# Output of a DFT surrogate (not calculations)

We ran ML-r2SCAN+rVV10 with HSE06 band edges on TiAl(101) on NaCl(110) (rock salt structure) and found that its Φ_Bn is 1.7 eV. When Sb(0001) on ZrO2-ended BaZrO3(001) (cubic perovskite structure) is calculated with ML-r2SCAN+rVV10 with HSE06 band edges, the Φ_Bn is 2.7 eV. When a film of Pb(111) on TiO2(001) (brookite type) is calculated with ML-r2SCAN+rVV10 with HSE06 band edges, the Φ_Bn is 0.4 eV. We ran ML-r2SCAN+rVV10 with HSE06 band edges on a film of In(101) on lithiophosphate-structured Li3PO4(110) and found that its Φ_Bn is 4.4 eV. When a film of Pd(111) on Hf-terminated orthorhombic perovskite-structured SrHfO3(101) is calculated with ML-r2SCAN+rVV10 with HSE06 band edges, the Φ_Bn is 3.3 eV. We ran ML-r2SCAN+rVV10 with HSE06 band edges on a film of Au(111) on rutile-structured MgF2(100) and found that its Φ_Bn is 3.2 eV. We ran ML-r2SCAN+rVV10 with HSE06 band edges on a film of W(110) on zircon-structured YVO4(100) and found that its Φ_Bn is 0.4 eV. We ran ML-r2SCAN+rVV10 with HSE06 band edges on Pb(001) on ZnWO4(010) (wolframite structure) and found that its Φ_Bn is 0.5 eV.